Machine-learning estimates, not calculations

R-3 Mo3Te4(01-12) on P63/mmc AuSn(10-10) was studied in ML-r²SCAN+rVV10, where its ideal work of separation equals 0.73 J m-2. Cd(0001) on a Si-terminated caesium chloride-type RuSi(111) substrate was studied in ML-r²SCAN+rVV10 (remark: this method has passed no lab check, and failed one on pairs that react), where its ideal work of separation equals 1.41 J m-2. Within ML-r²SCAN+rVV10, a film of Pm-3m Ni3Si(100) on R-3m Ge4As2Te7(0001) (remark: this method failed a lab check: work of separation) is found to have an ideal work of separation of 2.23 J m-2. Within ML-r²SCAN+rVV10, a film of F-43m CuBr(110) on Fd-3m Si(100) is found to have an ideal work of separation of 1.19 J m-2. Within ML-r²SCAN+rVV10, Cmcm ScGe(111) on Fd-3m SrPd2(110) is found to have an ideal work of separation of 2.29 J m-2. Within ML-r²SCAN+rVV10, I4/mcm CuAl2(110) on R-3m PtCoO2(0001) is found to have an ideal work of separation of 6.62 J m-2. a film of P63/mmc Ta3AlC2(0001) on P63/mmc InSe(0001) was studied in ML-r²SCAN+rVV10 (remark: this method failed a lab check: work of separation), where its ideal work of separation equals 1.8 J m-2. Within ML-r²SCAN+rVV10, Ca(111) on Nb2C(01−12) (anti-CdI2 structure) (remark: this method has passed no lab check, and failed one on pairs that react) is found to have an ideal work of separation of 2.04 J m-2. a film of P4/mmm MnIr(112) on R-3m B6P(10-11) was studied in ML-r²SCAN+rVV10 (remark: this method failed a lab check: work of separation), where its ideal work of separation equals 3.71 J m-2. Within ML-r²SCAN+rVV10, a film of Pm-3m LaB6(111) on P63/mmc Pt2B(0001) is found to have an ideal work of separation of 2.91 J m-2. Within ML-r²SCAN+rVV10, a film of Pnma LaLuO3(100) on Pnma CaZrO3(010) is found to have an ideal work of separation of 1.47 J m-2. Within ML-r²SCAN+rVV10, a film of P21/c BaO2H2(001) on C2/c BiO2(111) is found to have an ideal work of separation of 1.35 J m-2. a film of Fm-3m TaN(100) on I4/mcm CsN3(112) was studied in ML-r²SCAN+rVV10 (remark: this method failed a lab check: work of separation), where its ideal work of separation equals 0.95 J m-2. Within ML-r²SCAN+rVV10, a film of I4/mcm Zr2Ni(101) on Pnma FeB(110) is found to have an ideal work of separation of 4.31 J m-2. Sc(0001) on a tugarinovite-type MoO2(−101) substrate was studied in ML-r²SCAN+rVV10 (remark: this method has passed no lab check, and failed one on pairs that react), where its ideal work of separation equals 3.96 J m-2. I4/m Ti4O5(001) on P63/mmc Mg(0001) was studied in ML-r²SCAN+rVV10, where its ideal work of separation equals 1.04 J m-2. a film of Pm-3m CoAl(111) on P42/nmc HfO2(101) was studied in ML-r²SCAN+rVV10 (remark: this method failed a lab check: work of separation), where its ideal work of separation equals 1.91 J m-2. Within ML-r²SCAN+rVV10, a film of Fd-3m ZrMo2(111) on Pnma YFeO3(110) (remark: this method failed a lab check: work of separation) is found to have an ideal work of separation of 3.5 J m-2. Within ML-r²SCAN+rVV10, a film of Fm-3m DyH2(111) on P63/mmc Ru(0001) is found to have an ideal work of separation of 3.06 J m-2. Within ML-r²SCAN+rVV10, Pm-3n Nb3Pt(110) on Pm-3m YPt3(110) is found to have an ideal work of separation of 5.36 J m-2. a film of I4/m Ti5Se4(100) on Pnma Ca3AsN(100) was studied in ML-r²SCAN+rVV10 (remark: this method failed a lab check: work of separation), where its ideal work of separation equals 0.5 J m-2. a film of F-43m ZnSe(110) on Pnma La2TiO5(100) was studied in ML-r²SCAN+rVV10, where its ideal work of separation equals 1.36 J m-2. Within ML-r²SCAN+rVV10, a film of Aem2 Ta3S2(010) on Fm-3m Xe(111) (remark: this method failed a lab check: work of separation) is found to have an ideal work of separation of 0.17 J m-2. a film of Fm-3m Li2O(111) on P-3m1 SnSe2(0001) was studied in ML-r²SCAN+rVV10, where its ideal work of separation equals 0.33 J m-2.